Estimated by a model fitted to DFT

At the surrogate HSE06 level, a complex of a S atom occupying an O site and a H atom at an interstitial site in monoclinic ZrO2 in P21/c (remark: shallow levels aren't counted) shows a ε(+1/-1) referenced to the valence band edge of 4.01 eV.
At the ML-predicted HSE06 level, an As_In substitution paired with an O_i interstitial in zinc-blende InP in F-43m (remark: shallow levels aren't counted) shows a +2/+1 transition level relative to the CBM (downward) of 0.75 eV.
According to ML-HSE06, a complex of nitrogen in place of one oxygen atom and a Sb_Zn substitution in wurtzite ZnO in P63mc has an energy released by the reaction N_O(-1) + Sb_Zn(+3) → N_O–Sb_Zn(+2) of 2.44 eV.
At the estimated HSE06 level, Hf substituting for La and one Hf atom in place of a host La atom side by side in hexagonal La2O3 (remark: shallow levels aren't counted) shows a ε(+2/0) above the valence band maximum of 4.78 eV.
According to ML-HSE06, a nearest-neighbor pair of Be in place of one C atom and a B_C substitution in zinc-blende SiC has a binding energy of the complex formed via B_C(0) + Be_C(+1) → B_C–Be_C(+1) of 1.21 eV.
According to ML-HSE06, a V_Al vacancy beside a Zn_Al substitution in rhombohedral perovskite LaAlO3 has a fixed-charge binding energy (q = -2) of 0.09 eV.
According to surrogate HSE06, I on Si's site next to In on Si's site in silicon has a binding energy (positive if they attract) (Fermi level at mid-gap) of 1.67 eV.
According to ML-HSE06, the C_N-Nb_Si pair in beta-Si3N4 has a Fermi-level-dependent binding energy at the valence band's top of -0.8 eV.